Surrogate-model predictions for possibly hypothetical materials (not first-principles results):

At the ML-G0W0 with spin-orbit coupling level, Zn2TeSe (space group I-42d) shows an estimated band gap of 2.4 eV.